Learned estimates of DFT results:

With ML-r²SCAN, we obtain for Ca3MgSnN4 in Pnna an energy of zero-point lattice vibrations of 59.0 meV atom⁻¹.
Calculations on SrY2Si2O7F2 in P-1 with ML-r²SCAN yield an energy of zero-point lattice vibrations of 75 meV atom⁻¹.
Calculations on CaSbAsO6 in P312 with ML-r²SCAN yield an energy of zero-point lattice vibrations of 77 meV atom⁻¹.
Calculations on LaVO4 in I4_1/amd with ML-r²SCAN yield an energy of zero-point lattice vibrations of 68.4 meV atom⁻¹.
With ML-r2SCAN+rVV10, we obtain for ordered BeSe0.75S0.25 in P-1 an energy of zero-point lattice vibrations of 63.1 meV atom⁻¹.
With ML-r2SCAN+rVV10, we obtain for BaCaCdN2 in Cmc2_1 an energy of zero-point lattice vibrations of 41.4 meV atom⁻¹.
With ML-r2SCAN+U, we obtain for Cu3Mo3S4O8 in I4_1md an energy of zero-point lattice vibrations of 62.9 meV atom⁻¹.
Calculations on BaSb2O2F8 in P-1 with ML-r2SCAN+rVV10 yield an energy of zero-point lattice vibrations of 57.5 meV atom⁻¹.
Calculations on NaAlSe2O8 in P2/c with ML-r²SCAN yield an energy of zero-point lattice vibrations of 78 meV atom⁻¹.
With ML-r2SCAN+rVV10, we obtain for Ca3La3Ga3P8 in I41md an energy of zero-point lattice vibrations of 35.3 meV atom⁻¹.
Calculations on LiCrAgO4 in Pc with ML-r²SCAN yield an energy of zero-point lattice vibrations of 68.1 meV atom⁻¹.
With ML-r²SCAN, we obtain for YVO4 in I4_1/a an energy of zero-point lattice vibrations of 72.7 meV atom⁻¹.
With ML-r2SCAN+U, we obtain for Ag2FeAlTe4 in P-3m1 an energy of zero-point lattice vibrations of 21.3 meV atom⁻¹.
Calculations on SnPO3F in P2_1/c with ML-r2SCAN+rVV10 yield an energy of zero-point lattice vibrations of 81 meV atom⁻¹.
Calculations on Li3Sb in P6_3/mmc with ML-r²SCAN yield an energy of zero-point lattice vibrations of 44.0 meV atom⁻¹.
Calculations on Ba2MnZn2As2S2 in I4/mmm with ML-r²SCAN yield an energy of zero-point lattice vibrations of 26.3 meV atom⁻¹.
With ML-r²SCAN, we obtain for Ba2Sr(BO3)2 in R-3m an energy of zero-point lattice vibrations of 80 meV atom⁻¹.
With ML-r2SCAN+rVV10, we obtain for In4Sb2Pb3Se3S9 in C2/m an energy of zero-point lattice vibrations of 26.7 meV atom⁻¹.
With ML-r2SCAN+rVV10, we obtain for Ca3SnO in Pm-3m an energy of zero-point lattice vibrations of 36.1 meV atom⁻¹.
With ML-r2SCAN+U, we obtain for Cu2VO3(PO4) in Cm an energy of zero-point lattice vibrations of 80 meV atom⁻¹.
With ML-r²SCAN, we obtain for Ba3AgTeO6Cl in P2_1/m an energy of zero-point lattice vibrations of 46.5 meV atom⁻¹.
Calculations on BaSeF in C2/m with ML-r²SCAN yield an energy of zero-point lattice vibrations of 26.7 meV atom⁻¹.
With ML-r²SCAN, we obtain for LiCuPS4 in I-4 an energy of zero-point lattice vibrations of 47.7 meV atom⁻¹.
Calculations on Ir10H10Br4TaN2 in C2/c with ML-r2SCAN+rVV10 yield an energy of zero-point lattice vibrations of 108 meV atom⁻¹.